Estimates, from a fitted model

For each compound: ML-estimated band gap [eV]; ML-estimated θ_D [K]; ML-estimated static dielectric constant; ML-estimated highest Γ-point phonon frequency [cm⁻¹]
CsSmGeSe3.61S0.39: 2.2 167 10.8 335
Sr2H3Br: 3.1 309 9.8 1033
Lu0.24Tm0.76VO4 (lutetium thulium vanadium oxide): 3.7 417 11.0 902
NaCr0.85Ga0.15Te2 (sodium chromium gallium telluride): 0.52 201 14.6 242
CaSi3SnO9: 6.2 590 7.5 1091
Bi0.74Sb1.26Te2S: 0.33 180 127 203
CeCu3S3: 1.3 286 15.1 327
Ag2In2Se3S: 1.5 177 10.1 316